CaNi2Si [P63/mmc, no. 194], Ni/Si site exchange, charge: 0
functional: ML-DFT-r2SCAN
energy to exchange two nearby atoms: 1.59 eV